| crystal | space group | functional | remark | predicted minimum direct energy gap [eV] |
|---|---|---|---|---|
| HS₂V | R3m | ML-HSE06 | - | 2.45 |
| NbO₅Ta | C2 | ML-HSE06 | - | 4.10 |
| Br₄CaCsNa | P2₁/m | ML-HSE06 | - | 5.41 |
| Pr2AlSiP3 | P-1 | ML-r2SCAN+rVV10 | 4f levels left out | 0.54 |
| BaY6H2Ge3B6O26 | P6mm | ML-r2SCAN | - | 5.08 |
| Co₃K₂O₁₄Ta₂Zr₂ | P31c | ML-HSE06 | - | 2.41 |
| Ba2Hf3S8 | C2/m | ML-HSE06 | - | 2.76 |
| Ag₂F₆Np | P3̄1m | ML-r2SCAN+rVV10 | - | 1.64 |
| Nb₂O₆Sn | C2/c | ML-HSEsol | - | 2.66 |
| KBiMo2O8 | P21/c | ML-HSE06 | - | 4.04 |
| BaSe₂ | C2/m | ML-r2SCAN+rVV10 | - | 1.06 |
| NiSb3O6 | P1 | ML-HSE06 | - | 2.60 |